Calculated results with some random noise added

Q: What does approximate HSE give for S on C's site next to interstitial C in 4H-SiC [P63mc]?
A: The binding energy Eb ((S_C-C_i)[+] formed from S_C[2+] + C_i[−], positive if bound) is 1.28 eV.

Q: What does approximate HSE give for Sn replacing Hf adjacent to Y replacing Hf in baddeleyite-type hafnium(IV) oxide?
A: The binding energy Eb ((Sn_Hf-Y_Hf)[3−] formed from Sn_Hf[2−] + Y_Hf[−], positive if bound) is -0.6 eV.